These calculated values have been blurred a little, so none is exact

Compound & Symmetry & Case & Theory & Remark & Result \\
\hline
α-Al2O3 & - & gallium at an aluminum site beside gallium replacing an aluminum atom & approximate HSE06 & - & +1/0 level, VBM-referenced 0.7 eV \\
HfO2 & Pca21 & complex of Al at a Hf site and Ta in place of one Hf atom & approximate HSE06 & some electrons of Al_Hf–Ta_Hf(-3) may be the host's own; some electrons of Al_Hf–Ta_Hf(-4) may be the host's own; Al_Hf–Ta_Hf(-4) may not be converged & -3/-4 level relative to the VBM 5.6 eV \\
monoclinic ZrO2 & - & nitrogen replacing an oxygen atom & approximate HSE06 & - & energy of the +5/+4 transition above the valence band top 0.66 eV \\